Approximate values from a learned model for known or invented materials (not first-principles results)

melt-quenched amorphous Bi–Sb–Se–S (10 at.% Bi, 6 at.% Sb, 13 at.% Se and 71 at.% S); ML-r2SCAN meta-GGA (remark: a learned potential made the glass); total dielectric constant (electronic + ionic) 10.2
melt-quenched amorphous Si0.56Ca0.25Ta0.19Ox; ML-r2SCAN meta-GGA (remark: a learned potential made the glass); total dielectric constant (electronic + ionic) 8.1
melt-quenched amorphous Si0.54La0.46Ox; ML-r2SCAN meta-GGA (remark: a learned potential made the glass); total dielectric constant (electronic + ionic) 13.0
melt-quenched amorphous Zn0.59Al0.41Ox; ML-r2SCAN meta-GGA (remark: a learned potential made the glass); total dielectric constant (electronic + ionic) 10.4
melt-quenched amorphous Sn0.48Zn0.24Al0.14Mg0.14Ox; ML-r2SCAN meta-GGA (remark: a learned potential made the glass); total dielectric constant (electronic + ionic) 13.3
melt-quenched amorphous Al-Hf-Si-O-N (cation ratio Al:Hf:Si = 48:36:16, N/(N+O) = 0.45); ML-r2SCAN meta-GGA (remark: a learned potential made the glass); total dielectric constant (electronic + ionic) 13.9
melt-quenched amorphous Hf0.65P0.35Ox; ML-r2SCAN meta-GGA (remark: a learned potential made the glass); total dielectric constant (electronic + ionic) 11.2
amorphous Al50Zn27Hf23 oxide; ML-r2SCAN meta-GGA (remark: a learned potential made the glass); total dielectric constant (electronic + ionic) 12.2
melt-quenched amorphous Si0.58Al0.37Na0.05Ox; ML-r2SCAN meta-GGA (remark: a learned potential made the glass); total dielectric constant (electronic + ionic) 5.16
melt-quenched amorphous Te–Se (35 at.% Te and 65 at.% Se); ML-r2SCAN meta-GGA (remark: a learned potential made the glass); total dielectric constant (electronic + ionic) 19.2
amorphous W78B10Y7Fe5 oxide; ML-r2SCAN meta-GGA (remark: a learned potential made the glass); total dielectric constant (electronic + ionic) 10.4
melt-quenched amorphous Si0.4B0.32Al0.28Ox; ML-r2SCAN meta-GGA (remark: a learned potential made the glass); total dielectric constant (electronic + ionic) 4.46
melt-quenched amorphous Sn0.41In0.35Zn0.18W0.06Ox; ML-r2SCAN meta-GGA (remark: a learned potential made the glass); total dielectric constant (electronic + ionic) 15.7
melt-quenched amorphous CaAlOx (Ca:Al = 77:23); ML-r2SCAN meta-GGA (remark: a learned potential made the glass); total dielectric constant (electronic + ionic) 12.5
melt-quenched amorphous Si0.47Ti0.3Ga0.23Ox; ML-r2SCAN meta-GGA (remark: a learned potential made the glass); total dielectric constant (electronic + ionic) 8.1
melt-quenched amorphous Al-Zr-O-N (cation ratio Al:Zr = 71:29, N/(N+O) = 0.33); ML-r2SCAN meta-GGA (remark: a learned potential made the glass); total dielectric constant (electronic + ionic) 14.2